Q: What does ML-r2SCAN+rVV10 give for Ag2BaSnSe4(010) covered by CdCl2(0001) (remark: this method failed a lab check)?
A: The interfacial work of separation is 0.17 J/m².

Task: estimate the ML-r2SCAN+rVV10 result for hexagonal ZrB$_2$(0001) on a tetragonal FeGa$_3$(111) substrate (remark: this method failed a lab check).
Answer: interfacial work of separation 4.05 J/m²

Task: estimate the ML-r2SCAN+rVV10 result for cubic ZnSe(110) on an orthorhombic AlGaN$_2$(010) [wurtzite (10-10)] substrate (remark: this method failed a lab check).
Answer: interfacial work of separation 1.01 J/m²

Q: What does ML-r2SCAN+rVV10 give for tetragonal InBi(001) on an antifluorite Ir$_2$P(100) substrate, lattice match 2 (remark: this method failed a lab check)?
A: The interfacial work of separation is 2.76 J/m².

Q: What does ML-r2SCAN+rVV10 give for body-centered cubic Ta(110) on a hexagonal TlInS$_2$(10$\bar{1}$4) substrate, lattice match 2 (remark: this method failed a lab check)?
A: The interfacial work of separation is 2.73 J/m².

Task: estimate the ML-r2SCAN+rVV10 result for cubic Y$_2$Ti$_2$O$_7$(110) on a cubic SnTe(111) substrate (remark: this method failed a lab check).
Answer: interfacial work of separation 0.42 J/m²

Task: estimate the ML-r2SCAN+rVV10 result for orthorhombic FeAl$_6$(001) on a cubic GaN(100) substrate, lattice match 2 (remark: this method failed a lab check).
Answer: interfacial work of separation 4.57 J/m²

Task: estimate the ML-r2SCAN+rVV10 result for Immm LiC(101) on P-62m CaP(10-10) (remark: this method failed a lab check).
Answer: interfacial work of separation 0.88 J/m²

Q: What does ML-r2SCAN+rVV10 give for tetragonal Ti$_5$Te$_4$(110) on a rhombohedral As$_2$Se$_3$(0001) substrate (remark: this method failed a lab check)?
A: The interfacial work of separation is 0.42 J/m².

Task: estimate the ML-r2SCAN+rVV10 result for orthorhombic Bi$_2$MoO$_6$(120) on a cubic ZrO$_2$(111) substrate (remark: this method failed a lab check).
Answer: interfacial work of separation 1.05 J/m²

Q: What does ML-r2SCAN+rVV10 give for Fm-3m Ir(111) on Cmcm BaPdS2(110) (remark: this method failed a lab check)?
A: The interfacial work of separation is 1.44 J/m².

Q: What does ML-r2SCAN+rVV10 give for bct In(110) on a trirutile MgSb$_2$O$_6$(100) substrate (remark: this method failed a lab check)?
A: The interfacial work of separation is 1.37 J/m².

Q: What does ML-r2SCAN+rVV10 give for P63/mmc MnSb(10-10) on I-42d AgAlS2(101) (remark: this method failed a lab check)?
A: The interfacial work of separation is 0.81 J/m².

Q: What does ML-r2SCAN+rVV10 give for cubic K$_2$SiF$_6$(111) on a monoclinic NiWO$_4$(120) substrate (remark: this method failed a lab check)?
A: The interfacial work of separation is 0.31 J/m².

Q: What does ML-r2SCAN+rVV10 give for hexagonal MoN(10$\bar{1}$1) on a cubic antiperovskite K$_3$OI(100) substrate, lattice match 2 (remark: this method failed a lab check)?
A: The interfacial work of separation is 1.68 J/m².

Q: What does ML-r2SCAN+rVV10 give for I4/mmm Sr2TiO4(001) on Fd-3m Ge(111) (remark: this method failed a lab check)?
A: The interfacial work of separation is 1.02 J/m².